ML estimates for possibly hypothetical materials (not first-principles results).

Crystal; Space group; Case; Functional; Remark; Result
Rb2BeF4 (rubidium tetrafluoroberyllate); No. 139; -; ML-r²SCAN; -; hole mass 9 m0
amorphous B0.6Sc0.4O1.5 on Si3Ge; -; -; ML-r2SCAN with hybrid band edges; "a learned potential made the glass; this method failed a lab check"; conduction-edge offset (B0.6Sc0.4O1.5 relative to Si3Ge) 2.6 eV
normal spinel magnesium indium sulfide; -; Li_Mg defect, in the growth that favours it most; ML-r2SCAN with HSE06 band edges; further charges may be stable; formation energy ΔE_f with the Fermi level at the center of the bandgap 0.4 eV
InFeRu4Ta2; No. 166; (10-10) face; ML-r²SCAN; -; surface energy 2.7 J/m^2
interface between Nb3Sn and ZnO(0001); -; -; ML-r2SCAN with HSE06 band edges; this method failed a lab check; electron injection barrier -0.6 eV
interface between VB and Si(001); -; -; ML-r²SCAN; -; interfacial energy γ 2.1 J/m^2
Pnma SrGd2O4(001) on P-3m1 HfSe2(0001); -; -; ML-r2SCAN+rVV10; this method failed a lab check; ideal work of separation (W_sep) 0.4 J/m^2
Cmm2 V2MoO8(100) on I-42m Cu2ZnGeSe4(001); -; -; ML-r2SCAN+rVV10; this method failed a lab check; ideal work of separation (W_sep) 0.6 J/m^2
CoSi on ZnS(110); -; -; ML-r²SCAN; -; interfacial energy γ 2.1 J/m^2
SnSbCrS4; No. 4; (100) face, from the bulk band edges; ML-HSE06; -; E_vac − E_VBM 5.2 eV
NbB on CdTe(001); -; -; ML-r2SCAN with HSE06 band edges; this method failed a lab check; electron injection barrier 0.5 eV
In2Zn3Al3Zr10Ba3; No. 12; -; ML-r²SCAN; -; estimated band gap E_g 0.0 eV
Ge2P; No. 38; (111) face; ML-r2SCAN+rVV10; -; electron work function 4.8 eV
Y2InC; P63/mmc; In and Y on each other's sites, charge: 0; ML-r²SCAN; -; energy cost of swapping two nearby atoms 3.6 eV
junction between YScO3 and BaZrxGe1−xO3 (x = 0.75) grown on LaAl0.5Ga0.5O3(001); -; -; an ML model of a dielectric-dependent hybrid + spin-orbit coupling; this method failed a lab check; conduction band offset ΔE_c (positive if lower in YScO3) -1.8 eV
Ir2Zr3Si3; No. 63; -; ML-r²SCAN; -; estimated band gap E_g 0.0 eV